{"formula": "Cu2Ge2O5", "sg": "P-1", "xc": "ML-r2SCAN, without spin-orbit coupling, over all directions", "electron effective mass m* [m_e]": 0.56}
{"formula": "CrFe3Li4O8", "sg": "C222", "xc": "ML-r2SCANh", "static dielectric constant κ": 18.6}
{"formula": "Ga3Rh2Ba2", "sg": "P21/c", "xc": "ML-DFT-r2SCAN", "predicted band gap Eg [eV]": 0.00}
{"formula": "In0.875Al0.125As0.3125P0.6875/Hg0.0625Cd0.9375S on AlP0.3125Sb0.6875(001)", "xc": "ML-HSE06 + spin-orbit coupling", "remark": "this method failed a lab check", "valence band offset Ev(In0.875Al0.125As0.3125P0.6875) − Ev(Hg0.0625Cd0.9375S) [eV]": 0.93}
{"formula": "PdNiCs4SbP3", "sg": "Amm2", "case": "antimony monovacancy", "xc": "ML-r2SCAN with HSE06 band edges", "remark": "further charges may be stable", "(0/−1) defect level above the top of the valence band [eV]": 1.12}
{"formula": "Zn4Sr(110)", "sg": "I4/mmm", "xc": "ML-DFT-r2SCAN", "work function [eV]": 3.47}
{"formula": "amorphous SiO2/HfO2 stack with an oxide layer whose cations are 75% vanadium and 25% gallium", "xc": "ML-DFT-r2SCAN", "remark": "a learned potential made the glass; this method failed a lab check; the HfO2 is largely crystalline", "change in threshold voltage [V]": -0.105}
{"formula": "SnY4AsSe2", "sg": "P2/m", "xc": "ML-r2SCAN+rVV10", "predicted band gap Eg [eV]": 0.00}
{"formula": "Sn4AuCs5", "sg": "R-3", "xc": "ML-DFT-r2SCAN", "K0 [GPa]": 11.1}
{"formula": "Cd2Si2AsN3", "sg": "C2", "xc": "ML-DFT-HSE06", "high-frequency dielectric constant": 6.36}
{"formula": "Cs4MgZnCd4Te8", "sg": "P-1", "xc": "ML-DFT-HSE06", "predicted band gap Eg [eV]": 2.50}
{"formula": "Sc2CdO4(001)", "sg": "Pnma", "xc": "ML-DFT-r2SCAN", "ionization potential [eV]": 6.38}
{"formula": "ZrSr2Te4(010)", "sg": "Pbam", "xc": "ML-r2SCAN+rVV10", "E_surf [J m⁻²]": 0.48}
{"formula": "AgNaRbSb", "sg": "P-3m1", "xc": "ML-r2SCAN+rVV10", "E_f [eV/atom]": -0.41}
{"formula": "CeBr2F", "sg": "P63/mmc", "xc": "ML-r2SCAN+rVV10", "electron effective mass m* [m_e]": 37}
{"formula": "a-Pb23.5Si16Zr1.6O58.8", "xc": "ML-r2SCAN+rVV10", "remark": "a learned potential made the glass", "density (d) [g/cc]": 6.28}